Surrogate-model predictions

{"compound": "P6₃/mmc Mg (10-10)/Cmcm HfGe₂ (010) interface", "method": "surrogate r²SCAN+rVV10", "separation work [J/m^2]": 1.93}
{"compound": "P2/c ZnWO₄ (010)/Aea2 Si₂CN₄ (100) interface", "method": "surrogate r²SCAN+rVV10", "separation work [J/m^2]": 1.47}
{"compound": "Fm-3m Pd(110) on P4/nmm ZrSiS(001)", "method": "surrogate r²SCAN+rVV10", "separation work [J/m^2]": 1.94}
{"compound": "Re (0001)–MoB (112) interface", "method": "surrogate r²SCAN+rVV10", "remark": "this method has passed no lab check, and failed one on pairs that react", "ideal work of separation (W_sep) [J/m^2]": 4.93}
{"compound": "Pm-3m ZrIr3(111) on I4/mmm KAgO(101)", "method": "surrogate r²SCAN+rVV10", "remark": "this method failed a lab check: work of separation", "separation work [J/m^2]": 1.67}
{"compound": "I4/mcm TiSb2(101) on I-42d AgAlS2(110)", "method": "surrogate r²SCAN+rVV10", "remark": "this method failed a lab check: work of separation", "separation work [J/m^2]": 0.89}
{"compound": "P6₃/mmc Ta₂GaC (0001)/Fm-3m Pt (110) interface", "method": "surrogate r²SCAN+rVV10", "separation work [J/m^2]": 6.24}
{"compound": "R-3m Ti₅Al₂C₃ (0001)/Fd-3m LaRh₂ (111) interface", "method": "surrogate r²SCAN+rVV10", "separation work [J/m^2]": 3.23}
{"compound": "Zn (0001)–LaInO₃ (001) interface", "method": "surrogate r²SCAN+rVV10", "remark": "this method failed a lab check: a work of adhesion's change between two substrates", "ideal work of separation (W_sep) [J/m^2]": 0.93}
{"compound": "R32 Ni₃Se₂ (10-11)/P-42₁m BaS₃ (001) interface", "method": "surrogate r²SCAN+rVV10", "remark": "this method failed a lab check: work of separation", "separation work [J/m^2]": 0.93}
{"compound": "P6/mmm TiB₂ (0001)/P-42₁m BaS₃ (100) interface", "method": "surrogate r²SCAN+rVV10", "remark": "this method failed a lab check: work of separation", "separation work [J/m^2]": 4.49}
{"compound": "Fm-3m HfC (100)/F-43m InP (100) interface", "method": "surrogate r²SCAN+rVV10", "remark": "this method failed a lab check: work of separation", "separation work [J/m^2]": 1.86}
{"compound": "P6₃/mmc V₂GaC (10-10)/Pnma BaCeO₃ (001) interface", "method": "surrogate r²SCAN+rVV10", "remark": "this method failed a lab check: work of separation", "separation work [J/m^2]": 1.42}
{"compound": "P6₃/mmc La (0001)/P6/mmm SrAg₅ (11-21) interface", "method": "surrogate r²SCAN+rVV10", "separation work [J/m^2]": 1.93}
{"compound": "Fm-3m YSe (100)/Pm-3m YbIn (110) interface", "method": "surrogate r²SCAN+rVV10", "separation work [J/m^2]": 1.07}
{"compound": "Pm-3m YZn (100)/Im-3m Ta (110) interface", "method": "surrogate r²SCAN+rVV10", "separation work [J/m^2]": 3.41}